| Formula | Space group | System | Method | Remark | Result |
|---|---|---|---|---|---|
| AgSc2O2(PO4) | P21, monoclinic | (001) surface plane | ML-r2SCAN+rVV10 | - | valence band maximum below the vacuum level 6.24 eV |
| ZnMn3Te4 | I4/mcm, tetragonal | Li substituting for Mn | an ML model of the study of a defect (r2SCAN+rVV10, against HSE06's band edges, with one trapped carrier's self-interaction removed) | further charges may be stable | defect formation energy (DFE) with E_F at the center of the band gap, under defect-favoring growth conditions -0.04 eV |
| Mg5V4CoS4O6 | R-3m, rhombohedral | - | ML-r2SCAN+U | - | E_form -2.10 eV/atom |
| SrTe3O8 | P42/m, tetragonal | F substituting for O, under the most favorable growth conditions for the defect | ML-r2SCAN with HSE06 band edges | further charges may be stable | formation energy (E_F = E_g/2) 0.47 eV |
| CeFe4P12 | Im-3, cubic | - | ML-r²SCAN | - | plasma energy ħω_p 0.75 eV |
| Fm-3m YSb (100) contact on P4/mbm KAlF4 (001) | - | - | ML-r2SCAN+rVV10 with HSE06 band edges | this method failed a lab check | Schottky barrier to the conduction band 5.23 eV |
| Fm-3m Rh(100) on I-4 Hg2GeSe4(001) | - | - | ML-r2SCAN+rVV10 with HSE06 band edges | this method failed a lab check | Schottky barrier to the conduction band 0.21 eV |
| NaSbO3/LaScO3 heterostructure grown on LaScO3(001) | - | - | an ML model of a dielectric-dependent hybrid + SOC | this method failed a lab check | conduction band offset of LaScO3 with respect to NaSbO3 3.89 eV |
| CoSi2/GaN (10-10) | - | - | ML-r2SCAN with HSE06 band edges | this method failed a lab check | Schottky barrier to the conduction band 0.76 eV |
| NbVO5 | Pmn21 | - | ML-r²SCAN | - | hole mass 2.74 mₑ |
| Hg0.125Cd0.875S0.6875Se0.25Te0.0625/MgS heterostructure grown on ZnSe(110) | - | - | ML-HSE06 + SOC | this method failed a lab check | conduction band offset of MgS with respect to Hg0.125Cd0.875S0.6875Se0.25Te0.0625 1.52 eV |
| Tb4Si3S12 | P21/c, monoclinic | - | ML-r²SCAN | - | hole mass 3.6 mₑ |
| a-SiO2/a-HfO2 interface with Ce–Th oxide interlayer (cation ratio 75:25) | - | - | ML-r²SCAN | a learned potential made the glass; this method failed a lab check; the HfO2 is largely crystalline | change in threshold voltage -0.470 V |
| YNb6Al5Zn2 | Immm, orthorhombic | - | ML-r²SCAN | - | B_0 135 GPa |
| aluminum (Al) | R-3m, rhombohedral | dilute P impurity | ML-r2SCAN+rVV10 | - | solution energy E_sol (elemental solute reference) 0.63 eV |
| Ni(NO3)2·2H2O | P21/c | - | ML-r2SCAN+U+rVV10 and HSE06 | - | total (electronic + ionic) dielectric constant 4.77 |
| Ir15O2 | P-3, trigonal | - | ML-GGA-PBEsol | - | shear modulus of elasticity 166 GPa |
| Ba3In18Ni6HAu | P42/mnm, tetragonal | - | ML-r²SCAN | - | plasma energy ħω_p 3.33 eV |
| Sr6ZnRu2O12 | C2/m, monoclinic | vacancy on the O sublattice | ML-r2SCAN with HSE06 band edges | further charges may be stable | transition level ε(+1/0) measured from the VBM 2.00 eV |
| Sr2(NO3)(OH)3 | P-62m, hexagonal | F substituting for O | ML-HSE | further charges may be stable | transition level ε(0/-1) measured from the VBM 2.10 eV |
| Sr2(BO3)F | Pnma | F vacancy | ML-DD-RSH-CAM | further charges may be stable | transition level ε(+1/0) measured from the VBM 5.55 eV |
| CaEr4Si5O17 | P21/m, monoclinic | - | ML-HSE | 4f levels left out | estimated band gap 6.62 eV |
| Sr3In2BI3O18 | P-1, triclinic | - | ML-r²SCAN | - | B_0 84 GPa |
| non-crystalline Si-doped MgO (11 cation % Si) | - | - | ML-r2SCAN+rVV10 | a learned potential made the glass | mass per unit volume 2.92 g/cm3 |